Approximate values from a learned model (not simulated directly):

[ML-r2SCAN+rVV10 with HSE06 band edges] IrO2 (100) [P4_2/mnm] on top of MgSc2S4 (100) [Fd-3m], coincidence cell 2 (remark: this method failed a lab check): electron barrier = 1.39 eV
[ML-r2SCAN+rVV10 with HSE06 band edges] P-3m1 Ta2C(01-11) on Pn-3m Ag2O(110) (remark: this method failed a lab check): electron barrier = 0.11 eV
[ML-r2SCAN+rVV10 with HSE06 band edges] ScB2 (0001) [P6/mmm] on top of Ca5P3O12F (0001) [P6_3/m] (remark: this method failed a lab check): electron barrier = 2.69 eV
[ML-r2SCAN+rVV10 with HSE06 band edges] PtSe2 (0001) [P-3m1] on top of CaS (100) [Fm-3m] (remark: this method failed a lab check): electron barrier = 2.48 eV
[ML-r2SCAN+rVV10 with HSE06 band edges] Fm-3m Pt(100) on P4mm BaTiO3(110) (remark: this method failed a lab check): electron barrier = 0.45 eV
[ML-r2SCAN+rVV10 with HSE06 band edges] P-3m1 NiTe2(0001) on P42/mnm ZnSb2O6(101) (remark: this method failed a lab check): electron barrier = -0.10 eV
[ML-r2SCAN+rVV10 with HSE06 band edges] Rh (100) [Fm-3m] on top of ZrO2 (100) [P4_2/nmc] (remark: this method failed a lab check): electron barrier = 2.29 eV
[ML-r2SCAN+rVV10 with HSE06 band edges] Mo2GaC (0001) [P6_3/mmc] on top of BN (0001) [P6_3/mmc] (remark: this method failed a lab check): electron barrier = 2.25 eV
[ML-r2SCAN+rVV10 with HSE06 band edges] Pm-3m ScAl3(110) on Fm-3m Xe(110) (remark: this method failed a lab check): electron barrier = 2.07 eV
[ML-r2SCAN+rVV10 with HSE06 band edges] TiIr3 (110) [Pm-3m] on top of CoSb3 (110) [Im-3] (remark: this method failed a lab check): electron barrier = 0.61 eV
[ML-r2SCAN+rVV10 with HSE06 band edges] Mo2C (101) [Pbcn] on top of InGaZnO4 (11-20) [R3m] (remark: this method failed a lab check): electron barrier = 0.00 eV
[ML-r2SCAN+rVV10 with HSE06 band edges] Pt2Si (101) [I4/mmm] on top of P (010) [Cmce] (remark: this method failed a lab check): electron barrier = 0.28 eV
[ML-r2SCAN+rVV10 with HSE06 band edges] Re (10-10) [P6_3/mmc] on top of BeSe (110) [F-43m], coincidence cell 2 (remark: this method failed a lab check): electron barrier = 1.36 eV
[ML-r2SCAN+rVV10 with HSE06 band edges] Ru7B3 (0001) [P6_3mc] on top of LaSeF (0001) [P6_3/mmc] (remark: this method failed a lab check): electron barrier = 0.41 eV
[ML-r2SCAN+rVV10 with HSE06 band edges] Nb5Si3 (100) [I4/mcm] on top of NdS2 (100) [P2_1/c] (remark: this method failed a lab check; 4f levels left out): electron barrier = -0.35 eV
[ML-r2SCAN+rVV10 with HSE06 band edges] Ta (111) [Im-3m] on top of CaO (100) [Fm-3m] (remark: this method failed a lab check): electron barrier = 0.90 eV
[ML-r2SCAN+rVV10 with HSE06 band edges] R-3m Pt3Te4(0001) on R-3m RbTmO2(0001) (remark: this method failed a lab check; 4f levels left out): electron barrier = 4.41 eV
[ML-r2SCAN+rVV10 with HSE06 band edges] WC (10-10) [P-6m2] on top of RbSmSe2 (10-14) [R-3m] (remark: this method failed a lab check; 4f levels left out): electron barrier = 1.17 eV
[ML-r2SCAN+rVV10 with HSE06 band edges] Ag2F (01-11) [P-3m1] on top of SrSi6N8 (110) [Imm2] (remark: this method failed a lab check): electron barrier = 3.02 eV
[ML-r2SCAN+rVV10 with HSE06 band edges] Fe (110) [Im-3m] on top of KN3 (112) [I4/mcm] (remark: this method failed a lab check): electron barrier = 2.09 eV
[ML-r2SCAN+rVV10 with HSE06 band edges] Fm-3m TbAs(100) on Fm-3m RbF(100), fit 2 (remark: this method failed a lab check; 4f levels left out): electron barrier = 1.10 eV
[ML-r2SCAN+rVV10 with HSE06 band edges] Ti6O (10-10) [P-31c] on top of Na3PaF8 (001) [I4/mmm] (remark: this method failed a lab check): electron barrier = 0.49 eV
[ML-r2SCAN+rVV10 with HSE06 band edges] AlTi4N3 (0001) [P6_3/mmc] on top of SrMg2As2 (10-11) [P-3m1] (remark: this method failed a lab check): electron barrier = 0.08 eV
[ML-r2SCAN+rVV10 with HSE06 band edges] Imm2 Cu2SnTe3(010) on P4/nmm SnO(001) (remark: this method failed a lab check): electron barrier = -0.07 eV